Estimates, from a fitted model

For each compound: ML-estimated modulus of elasticity [gigapascals]; ML-estimated compression modulus [GPa]
Tb<sub>2</sub>NbGaO<sub>7</sub> is 210 169
Mn<sub>0.06</sub>GeCo<sub>0.94</sub> [P2<sub>1</sub>3] is 193 160
Si<sub>2</sub>P<sub>2</sub>O<sub>9</sub> is 115 53
ordered In<sub>0.25</sub>Ga<sub>0.75</sub> is 44.1 52
BP<sub>0.7</sub>As<sub>0.3</sub> is 341 163
Ni<sub>0.48</sub>Cu<sub>0.52</sub> is 171 161
Ti0.08Zr0.92 is 96 91
Ti0.44Zr0.56B2 is 543 239
Hf2GaC is 247 161
Gd2AlY9 is 61 42.7
B<sub>2</sub>Rh is 302 260
Al<sub>4</sub>Ge<sub>4</sub>Zr is 130 86
AuIn is 62 80
HfCO4 is 213 192
Ti<sub>2</sub>Al<sub>0.8</sub>Sn<sub>0.2</sub>C is 258 144
Na2HgBi2Se5 is 37.1 32.5